These calculated values have been blurred a little, so none is exact

We ran approximate HSE06 on a N<sub>O</sub>-Y<sub>Hf</sub> pair in monoclinic hafnium dioxide (space group P2<sub>1</sub>/c, #14) (remark: the host may rearrange around N_O–Y_Hf(+2); the host may rearrange around N_O–Y_Hf(+1)) and found that its transition level above valence band (+2/+1) is 1.88 eV.
We ran approximate HSE06 on Sc on Hf's site next to Ta on Hf's site in HfZrO4 (space group Pc) (an ordered alloy) (remark: some electrons of Sc_Hf–Ta_Hf(-4) may be the host's own) and found that its transition level above valence band (-1/-4) is 5.25 eV.
We ran approximate HSE06 on a Fe<sub>Ga</sub>-Si<sub>Ga</sub> pair in wurtzite gallium(III) nitride and found that its binding energy (positive if they attract) (Fe_Ga(-1) + Si_Ga(+1) → Fe_Ga–Si_Ga(0)) is 0.6 eV.
We ran approximate HSE06 on F on O's site next to La on Al's site in α-Al2O3 (space group R-3c) and found that its binding energy (positive if they attract) (F_O(+1) + La_Al(0) → F_O–La_Al(+1)) is 0.41 eV.